Estimated by a model fitted to DFT

[estimated r²SCAN+rVV10] Ca2AsI (10-14) [R-3m] covered by LiGa (100) [Fd-3m] (remark: this method failed a lab check: work of separation): W_sep = 0.8 J/m^2
[estimated r²SCAN+rVV10] PbTiO3 (100) [P4mm] covered by SnSe2 (0001) [P-3m1]: W_sep = 0.4 J/m^2